ML estimates for known or invented materials:

Mn2SrO3 (P-3m1) was studied in ML-r²SCANh, where its low-frequency dielectric constant equals 20.

F on O's site in BaMoO4 (I41/a) was studied in ML-HSE06 hybrid DFT (remark: further charges may be stable), where its donor level (+/0) above Ev equals 4.0 eV.